Neural-network predictions for real and hypothetical materials (not calculations)

compound	method	remark	φBn [eV]
LaRu2(110)/SrV2O6(100) interface	ML-r2SCAN+rVV10 with HSE06 band edges	this method failed a lab check	0.43
I4/mcm V5Si3(110) on P4/nmm BaHfN2(001)	ML-r2SCAN+rVV10 with HSE06 band edges	this method failed a lab check	0.01
CoGe(001)/Ba2PdF6(100) interface	ML-r2SCAN+rVV10 with HSE06 band edges	this method failed a lab check	1.28
Fm-3m Ni(110) on Ibam Ba2ZnAs2(010)	ML-r2SCAN+rVV10 with HSE06 band edges	this method failed a lab check	0.22
Fm-3m Pd(111) on F-43m GaAs(111)A, fit 2	ML-r2SCAN+rVV10 with HSE06 band edges	this method failed a lab check	0.88
V2SnPr(10-10) [P6_3/mmc]/SrMg2As2(10-11) interface, fit 4	ML-r2SCAN+rVV10 with HSE06 band edges	this method failed a lab check; 4f levels left out	0.61
Ta(100)/cubic CdSe(110) interface	ML-r2SCAN+rVV10 with HSE06 band edges	this method failed a lab check	-0.22
ZrSi2(021)/Sr2Si(100) interface, fit 2	ML-r2SCAN+rVV10 with HSE06 band edges	this method failed a lab check	0.43
Mo2GaC(0001)/Na4OI2(001) interface	ML-r2SCAN+rVV10 with HSE06 band edges	this method failed a lab check	0.82
I4/mcm W2B(211) on Fm-3m GeTe(100)	ML-r2SCAN+rVV10 with HSE06 band edges	this method failed a lab check	0.34
Co2B(101)/MgTiO3(0001) interface	ML-r2SCAN+rVV10 with HSE06 band edges	this method failed a lab check	1.40
bcc W(100)/MgSiAs2(110) interface, fit 3	ML-r2SCAN+rVV10 with HSE06 band edges	this method failed a lab check	0.74
P-3m1 Ta2C(01-11) on Cm InGa3N4(010) [wurtzite (11-20)]	ML-r2SCAN+rVV10 with HSE06 band edges	this method failed a lab check	0.07
TaSb2(001)/Ca3SiO(110) interface	ML-r2SCAN+rVV10 with HSE06 band edges	this method failed a lab check	0.72
P-3m1 Sb2Te(0001) on F-43m AlP(110)	ML-r2SCAN+rVV10 with HSE06 band edges	this method failed a lab check	0.88
Au(100)/CuAlSe2(110) interface	ML-r2SCAN+rVV10 with HSE06 band edges	this method failed a lab check	1.27
WN(0001)/CaO(100) interface, fit 2	ML-r2SCAN+rVV10 with HSE06 band edges	this method failed a lab check	1.70
ErSb(100)/hexagonal CdS(11-20) interface	ML-r2SCAN+rVV10 with HSE06 band edges	this method failed a lab check; 4f levels left out	0.21
Al(100)/BaZnO2(0001) interface	ML-r2SCAN+rVV10 with HSE06 band edges	this method failed a lab check	0.54
HfB12(100)/Tl2PtCl6(111) interface	ML-r2SCAN+rVV10 with HSE06 band edges	this method failed a lab check	0.34
I4/mmm TiAl3(101) on Cmc21 Cs2S3(110)	ML-r2SCAN+rVV10 with HSE06 band edges	this method failed a lab check	1.74
YGa2(11-20)/Sc2Si2O7(110) interface	ML-r2SCAN+rVV10 with HSE06 band edges	this method failed a lab check	1.54
WN(10-12)/CaHI(001) interface	ML-r2SCAN+rVV10 with HSE06 band edges	this method failed a lab check	0.81
LaS(100)/ZnIn2Se4(100) interface	ML-r2SCAN+rVV10 with HSE06 band edges	this method failed a lab check	0.15
PdCoO2(01-12)/ScF3(110) interface	ML-r2SCAN+rVV10 with HSE06 band edges	this method failed a lab check	2.89
Pm-3m ZrRu(110) on P21/c Sr2B2O5(001)	ML-r2SCAN+rVV10 with HSE06 band edges	this method failed a lab check	1.34
RuB2(100)/Na2O(110) interface, fit 3	ML-r2SCAN+rVV10 with HSE06 band edges	this method failed a lab check	0.32
Mo3B2(110)/GaSb(110) interface	ML-r2SCAN+rVV10 with HSE06 band edges	this method failed a lab check	0.36
Co2Si(001)/SiGe(110) interface	ML-r2SCAN+rVV10 with HSE06 band edges	this method failed a lab check	0.73
TaAs2(20-1)/Bi2Se3(0001) interface	ML-r2SCAN+rVV10 with HSE06 band edges	this method failed a lab check	-0.63
Ag(111)/KCuO2(010) interface	ML-r2SCAN+rVV10 with HSE06 band edges	this method failed a lab check	1.46
Im-3m Ta(110) on I4/mmm Ba2HfS4(001)	ML-r2SCAN+rVV10 with HSE06 band edges	this method failed a lab check	-1.02